Task: estimate the ML-r²SCAN result for Ni6CrGe (space group P4/mmm).
Answer: elastic stiffness C11 284 GPa

Task: estimate the ML-r²SCAN result for TaNb4C4 (space group I4/m).
Answer: elastic stiffness C11 502 GPa

Q: What does ML-r²SCAN give for Zr4HfLa3Sb4As4 (space group I-4m2)?
A: The elastic stiffness C11 is 156 GPa.

Task: estimate the ML-r²SCAN result for Rb2U3O8(SeO3)2 (space group P-1).
Answer: elastic stiffness C11 60 GPa

Task: estimate the ML-r²SCAN result for Na8SnSe6 (space group Pmn21).
Answer: elastic stiffness C11 43 GPa

Q: What does ML-r2SCAN+rVV10 give for GaLaBa2Se5 (space group Cmc21)?
A: The elastic stiffness C11 is 84 GPa.

Task: estimate the ML-r²SCAN result for Ca2Na2O3 (space group Pbcn).
Answer: elastic stiffness C11 126 GPa

Q: What does ML-r²SCAN give for Nb7Sr3B2 (space group R-3m)?
A: The elastic stiffness C11 is 140 GPa.

Q: What does ML-r²SCAN give for CoTa2MgCa6N9 (space group I-4)?
A: The elastic stiffness C11 is 173 GPa.

Task: estimate the ML-r²SCAN result for Y2Ge2Ga3Al (space group Cm).
Answer: elastic stiffness C11 130 GPa

Task: estimate the ML-r²SCAN result for PtMnLi3O6 (space group C2).
Answer: elastic stiffness C11 209 GPa

Task: estimate the ML-r²SCAN result for InAuYb (space group P-62m).
Answer: elastic stiffness C11 108 GPa

Q: What does ML-r²SCAN give for Ta6NiAu (space group Pm-3)?
A: The elastic stiffness C11 is 424 GPa.

Q: What does ML-r²SCAN give for MnTa5N3 (space group P6/mmm)?
A: The elastic stiffness C11 is 478 GPa.

Task: estimate the ML-r2SCAN+U result for V3Rb2N8 (space group P4bm).
Answer: elastic stiffness C11 133 GPa

Task: estimate the ML-r²SCAN result for V4AlLaTeO16 (space group P-1).
Answer: elastic stiffness C11 113 GPa

Q: What does ML-r²SCAN give for InCu3Pr2Si4 (space group P-4m2)?
A: The elastic stiffness C11 is 167 GPa.

Q: What does ML-r²SCAN give for CaNd2IrO6 (space group P21/c)?
A: The elastic stiffness C11 is 219 GPa.

Q: What does ML-r²SCAN give for NbTiMg (space group P4/nmm)?
A: The elastic stiffness C11 is 151 GPa.

Task: estimate the ML-r²SCAN result for Ru4Ni3Ga (space group P2/c).
Answer: elastic stiffness C11 415 GPa

Q: What does ML-r²SCAN give for PdRuSb2 (space group P-3m1)?
A: The elastic stiffness C11 is 197 GPa.

Q: What does ML-r²SCAN give for HfGe3La8 (space group P3m1)?
A: The elastic stiffness C11 is 72 GPa.

Task: estimate the ML-r²SCAN result for InY2 (space group Pnma).
Answer: elastic stiffness C11 87 GPa

Task: estimate the ML-r²SCAN result for Ni2Er2Te (space group P4/mbm).
Answer: elastic stiffness C11 133 GPa

Task: estimate the ML-r²SCAN result for PtSrCaO4 (space group I4mm).
Answer: elastic stiffness C11 300 GPa

Q: What does ML-r²SCAN give for Al2Ni9Sb (space group P4/mmm)?
A: The elastic stiffness C11 is 288 GPa.

Q: What does ML-r²SCAN give for Ti3SiGeW30 (space group Amm2)?
A: The elastic stiffness C11 is 506 GPa.

Task: estimate the ML-r²SCAN result for YLaS2 (space group R-3m).
Answer: elastic stiffness C11 144 GPa

Q: What does ML-r2SCAN+rVV10 give for Sc8CAs3Te4 (space group R-3m)?
A: The elastic stiffness C11 is 155 GPa.

Q: What does ML-r2SCAN+rVV10 give for Mo3InSe4 (space group P63mc)?
A: The elastic stiffness C11 is 84 GPa.

Q: What does ML-r²SCAN give for PdNb4Ta4Na3C (space group F-43m)?
A: The elastic stiffness C11 is 205 GPa.

Task: estimate the ML-r²SCAN result for PdGe14Si17 (space group Pm).
Answer: elastic stiffness C11 156 GPa